Estimated by a model fitted to DFT

When P on Si's site next to interstitial Li in beta-Si3N4 [P63/m] is calculated with ML-predicted hybrid DFT (HSE06), the binding energy Eb (positive if bound) for EF at the CBM is 1.05 eV.
When a Na–B defect pair (Na_i–B_Mg) in MgO is calculated with surrogate hybrid DFT (HSE06), the binding energy Eb (positive if bound) for (B_Mg–Na_i)× formed from B_Mg′ + Na_i• is 1.44 eV.
We ran ML-predicted hybrid DFT (HSE06) on a Fe–B defect pair (Fe_i–B_Si) in 3C-SiC [F-43m] and found that its binding energy Eb (positive if bound) for (B_Si–Fe_i)•• formed from B_Si× + Fe_i•• is 2.3 eV.
When a Fe–Cr defect pair (Fe_i–Cr_i) in hexagonal BN is calculated with ML-estimated hybrid DFT (HSE06), the binding energy Eb (positive if bound) for EF at midgap is 0.32 eV.